Surrogate-model predictions

Q: What does surrogate HSE06 give for the Ti-on-Ga substitution paired with I on the O sublattice at nearest-neighbour distance in β-Ga2O3?
A: The binding energy (Fermi level at the host's own trapped hole's level) is -0.85 eV.